Neural-network predictions for known or invented materials

ML-r2SCAN run on CaZr3N4(151) slab (space group Cmmm) finished: surface formation energy = 1.33 J/m^2
ML-r2SCAN run on AgMg(BF4)F2 (space group P1) (remark: without LO-TO splitting) finished: top zone-centre optical mode = 1075 cm⁻¹